K2AgGaBr6 in P21/m | ML-r2SCAN+rVV10 | bandgap calculated with spin–orbit coupling (SOC) 2.37 eV
a-ZrO2-PbO-TiO2 (29 mol% PbO and 15 mol% TiO2, balance ZrO2) | ML-r2SCAN with HSE06's shift (remark: a learned potential made the glass; this method failed a lab check) | refractive index (633 nm) 2.257
GaTiF6 in P2 | ML-r2SCAN+U+rVV10 | first-order pressure coefficient of the electronic gap 2 meV/GPa
Ag2CdSiS4 in I-4, S-on-Si antisite | ML-r2SCAN with HSE06 band edges (remark: further charges may be stable) | trap depth Ec − Et (0/-) 1.01 eV